# Output of a DFT surrogate for real and hypothetical materials (not calculations)

formula & space group & system & method & remark & result \\
\hline
monoclinic Zr₇Ga₈RuIr₈ & #6 & - & ML-DFT (r2SCAN) & - & energy of formation -0.8 eV/atom \\
amorphous Si51Yb44Ti5 oxide & - & - & an ML model of a learned potential & - & density 3.8 g/cm³ \\
orthorhombic SrHo₂Te₄ & #62 & - & ML-r2SCAN+rVV10 & - & mean electron mass 0.4 m_e \\
rhombohedral La₂(Ca₃H₂O₆)₃·6H₂O & #155 & - & ML-r2SCAN+rVV10 & - & predicted band gap 4.5 eV \\
ZrCu₅/germanium(001) interface & - & - & ML-r2SCAN with HSE06 band edges & this method failed a lab check & electron barrier 0.4 eV \\
glassy 81.3Ta₂O₅–13.1BaO–5.6Nb₂O₅ (mol%) & - & - & ML-r2SCAN+rVV10 & a learned potential made the glass & formation energy -3.1 eV/atom \\
monoclinic Zr₄Cu₂Nb₅ & #8 & - & ML-DFT (r2SCAN) & - & plasma frequency 3.3 eV \\
orthorhombic La₂TlP & #63 & - & ML-r2SCAN+rVV10 & - & bulk modulus 59 GPa \\
rhombohedral elemental antimony & #166 & single zinc impurity atom & ML-r2SCAN+rVV10 & - & heat of solution from its element 0.6 eV \\
trigonal Bi₂In₂Te₅ & #164 & - & ML-HSEsol & - & predicted band gap 0.0 eV \\
monoclinic Ce₂Zr₂As₃(31-1) & #12 & - & an ML model of the study of adsorption in HSE06 (starting from r2SCAN's structures) & - & adsorption energy of COOH by HSE06 -2.4 eV \\
monoclinic Al₆Ga₂Cu & #12 & - & ML-r2SCAN+rVV10 & - & bulk modulus 89 GPa \\
trigonal MoB₂S₄ & #156 & - & ML-r2SCAN+rVV10 & - & mean electron mass 0.6 m_e \\
rhombohedral K₃Li₃As₂ & #166 & T = 300 K & ML-r2SCAN+rVV10 & - & isotopically pure lattice thermal conductivity 1.4 W/(m K) \\
GaTe & P63/mmc & N on Te's site & ML-hybrid DFT (HSE06) & further charges may be stable & transition level above valence band (0/-1) 0.1 eV \\
WIr3 on AlN(000-1) & - & - & ML-r2SCAN with HSE06 band edges & this method failed a lab check & electron barrier 2.6 eV \\